Machine-learning estimates, not calculations

At the surrogate r2SCAN+rVV10 level, Pm-3m YbPd(110) on I-42d ZnSnAs2(110) (remark: this method failed a lab check: work of separation) shows a W_sep of 1.88 J/m2. At the surrogate r2SCAN+rVV10 level, Ru(10-10) [P63/mmc] on top of TaB(001) [Cmcm] shows a W_sep of 6.44 J/m2. According to surrogate r2SCAN+rVV10, RbHoSe2(10-14) [R-3m] on top of InAs(110) [F-43m] has a W_sep of 0.49 J/m2. At the surrogate r2SCAN+rVV10 level, Sr2Nb2O7(010) [Cmc21] on top of PrOI(001) [P4/nmm] shows a W_sep of 0.26 J/m2.